ML-DFT (r2SCAN) gives the YIr/AlAs (001) interface a γ_int of 0.0 J m⁻². ML-DFT (r2SCAN) predicts that the Pt2Si/ZnSe (001) interface has a γ_int of 1.2 J m⁻². ML-DFT (r2SCAN) predicts that ScPd on Si(001), with segregated Be has a γ_int of 0.4 J m⁻². ML-DFT (r2SCAN) gives the RuZn3/Si (111) interface a γ_int of 0.6 J m⁻². ML-DFT (r2SCAN) predicts that the HfMo2/Ge (110) interface has a γ_int of 0.4 J m⁻². ML-DFT (r2SCAN) gives MgIr2 on AlN(0001) a γ_int of 1.8 J m⁻². ML-DFT (r2SCAN) predicts that the PtGe2/AlGaN2 (10-10) interface has a γ_int of 1.6 J m⁻². ML-DFT (r2SCAN) gives the HfGa3/InAlAs2 (001) interface a γ_int of 0.7 J m⁻². ML-DFT (r2SCAN) gives the V2C/β-Ga2O3 (001) interface a γ_int of 0.8 J m⁻². ML-DFT (r2SCAN) gives the VIr3/diamond (110) interface a γ_int of 4.4 J m⁻². ML-DFT (r2SCAN) gives WIr on ZnTe(001) a γ_int of 1.6 J m⁻². ML-DFT (r2SCAN) gives the ScRu/InAs (001) interface a γ_int of -0.5 J m⁻². ML-DFT (r2SCAN) gives the MoAl5/GaN (10-10) interface a γ_int of 0.5 J m⁻². ML-DFT (r2SCAN) predicts that YPt3 on InP(001) has a γ_int of 0.0 J m⁻². ML-DFT (r2SCAN) predicts that the Zr3In/AlN (10-10) interface has a γ_int of 1.3 J m⁻². ML-DFT (r2SCAN) gives Mo on Cd2SeTe(110) a γ_int of 1.4 J m⁻².